Approximate values from a learned model for possibly hypothetical materials (not calculations):

Q: What does ML-r²SCAN and r²SCAN+rVV10 give for trigonal As2 Sr1 Zn2 [P-3m1]?
A: The total (electronic + ionic) dielectric constant is 17.5.

Q: What does ML-r²SCAN give for monoclinic Er2 O2 Te1 [C2/c]?
A: The total (electronic + ionic) dielectric constant is 18.4.

Task: estimate the ML-r²SCAN and r²SCAN+rVV10 result for rhombohedral Br5 I1 Lu2 [R3m].
Answer: total (electronic + ionic) dielectric constant 5.48

Task: estimate the ML-r²SCAN and r²SCAN+rVV10 result for monoclinic Ga1 In1 Li2 Se4 [C2/c].
Answer: total (electronic + ionic) dielectric constant 8.8

Task: estimate the ML-r²SCAN+U and HSE06 result for triclinic Fe2 Ga1 In1 Mn2 S8 [P-1].
Answer: total (electronic + ionic) dielectric constant 11.0

Task: estimate the ML-r²SCAN and r²SCAN+rVV10 result for monoclinic Li1 O6 Sc1 Si2 [C2/c].
Answer: total (electronic + ionic) dielectric constant 9.0

Q: What does ML-r²SCAN and r²SCAN+rVV10 give for Sr2Y2Se5 [Pnma]?
A: The total (electronic + ionic) dielectric constant is 13.5.

Task: estimate the ML-r²SCAN result for Ba4Sr3ErAlPoO12 [R-3c].
Answer: total (electronic + ionic) dielectric constant 22.1